Estimated by a model fitted to DFT

Compound; Symmetry; Case; Functional; Result
wurtzite gallium(III) nitride; -; substitutional boron impurity at the gallium site neighboring a substitutional tellurium impurity at the nitrogen site; ML-predicted HSE06; pair binding energy (Fermi energy at the conduction band edge, positive = bound) 1.21 eV
3C-carborundum; F-43m; substitutional boron impurity at the silicon site neighboring a substitutional fluorine impurity at the carbon site; surrogate HSE06; pair binding energy (B_{Si}′ + F_{C}• ⇌ (B_{Si}-F_{C})×, positive = bound) 1.74 eV
α-germanium; -; substitutional carbon dopant neighboring a substitutional platinum dopant; estimated HSE06; pair binding energy (C_{Ge}× + Pt_{Ge}× ⇌ (C_{Ge}-Pt_{Ge})×, positive = bound) 0.45 eV
β-gallia; C2/m; substitutional molybdenum impurity at the gallium site neighboring a substitutional rhenium impurity at the gallium site; ML-predicted HSE06; pair binding energy (Fermi level at the host's own trapped hole's level, positive = bound) -3.72 eV
beta-Si3N4; P63/m; Se on N's site next to Zn on Si's site; estimated HSE06; pair binding energy (Se_{N}• + Zn_{Si}′′ ⇌ (Se_{N}-Zn_{Si})′, positive = bound) 1.92 eV
baddeleyite-type hafnium dioxide; -; substitutional lanthanum impurity at the hafnium site neighboring a substitutional silicon impurity at the oxygen site; ML-predicted HSE06; pair binding energy (La_{Hf}′ + Si_{O}•••••• ⇌ (La_{Hf}-Si_{O})•••••, positive = bound) 1.97 eV
cubic indium sesquioxide; -; substitutional carbon impurity at the indium site neighboring a substitutional carbon impurity at the oxygen site; ML-predicted HSE06; pair binding energy (Fermi level at the host's own trapped hole's level, positive = bound) 0.41 eV
zinc-blende Si0.5Ge0.5; -; substitutional gold impurity at the silicon site neighboring a missing silicon atom, atomically ordered alloy; ML-predicted HSE06; pair binding energy (Au_{Si}′′ + V_{Si}′ ⇌ (Au_{Si}-V_{Si})′′′, positive = bound) 0.24 eV
cubic boron monoarsenide; -; substitutional scandium impurity at the boron site neighboring a lithium interstitial defect; ML-HSE06; pair binding energy (neutral defects, positive = bound) 0.4 eV
zinc-blende gallium(III) arsenide; F-43m; substitutional manganese impurity at the gallium site neighboring a beryllium interstitial defect; surrogate HSE06; pair binding energy (neutral defects, positive = bound) 1.45 eV
α-quartz silicon dioxide; P3_221; substitutional fluorine impurity at the oxygen site neighboring a substitutional strontium impurity at the silicon site; ML-predicted HSE06; pair binding energy (F_{O}• + Sr_{Si}′′ ⇌ (F_{O}-Sr_{Si})′, positive = bound) 4.32 eV
zinc-blende indium(III) phosphide; F-43m; substitutional boron impurity at the indium site neighboring a substitutional gallium impurity at the phosphorus site; ML-HSE06; pair binding energy (Fermi energy at the valence band edge, positive = bound) 0.95 eV
diamond cubic elemental silicon; -; nickel interstitial defect neighboring a silicon self-interstitial; estimated HSE06; pair binding energy (Ni_{i}× + Si_{i}•• ⇌ (Ni_{i}-Si_{i})••, positive = bound) 0.45 eV
wurtzite AlN; P63mc; P on N's site next to Ta on Al's site; ML-estimated HSE06; pair binding energy (P_{N}× + Ta_{Al}•• ⇌ (P_{N}-Ta_{Al})••, positive = bound) 0.29 eV
Si2N2O; Cmc21; Ga on O's site next to a vacancy of Si; ML-HSE06; pair binding energy (Ga_{O}× + V_{Si}× ⇌ (Ga_{O}-V_{Si})×, positive = bound) 7.62 eV
HfZrO4; Pc; Na on Zr's site next to interstitial Cr, an ordered alloy; surrogate HSE06; pair binding energy (Na_{Zr}′′′ + Cr_{i}••• ⇌ (Na_{Zr}-Cr_{i})×, positive = bound) 2.62 eV
wurtzite ZnO; P63mc; F on O's site next to interstitial Mn; ML-predicted HSE06; pair binding energy (Fermi energy at mid-gap, positive = bound) -0.84 eV
sapphire (aluminium oxide); -; substitutional germanium impurity at the aluminum site neighboring a substitutional lithium impurity at the aluminum site; estimated HSE06; pair binding energy (Fermi energy at the valence band edge, positive = bound) -0.21 eV
α-stannous oxide; -; substitutional fluorine impurity at the oxygen site neighboring a cobalt interstitial defect; ML-estimated HSE06; pair binding energy (F_{O}• + Co_{i}• ⇌ (F_{O}-Co_{i})••, positive = bound) -0.16 eV
alpha-quartz germanium oxide; -; substitutional sulfur impurity at the oxygen site neighboring an iron interstitial defect; ML-predicted HSE06; pair binding energy (Fermi energy at the conduction band edge, positive = bound) 0.23 eV
hafnon (hafnium orthosilicate); -; substitutional rhenium impurity at the hafnium site neighboring a substitutional scandium impurity at the silicon site; surrogate HSE06; pair binding energy (Fermi energy at mid-gap, positive = bound) 0.69 eV
monoclinic indium gallium zinc oxide; P2/m; substitutional arsenic impurity at the indium site neighboring antisite zinc on the gallium sublattice, atomically ordered alloy; estimated HSE06; pair binding energy (As_{In}•• + Zn_{Ga}× ⇌ (As_{In}-Zn_{Ga})••, positive = bound) 0.22 eV
monoclinic ZrO2; P21/c; S on O's site next to Sr on Zr's site; ML-predicted HSE06; pair binding energy (S_{O}× + Sr_{Zr}′′ ⇌ (S_{O}-Sr_{Zr})′′, positive = bound) 0.43 eV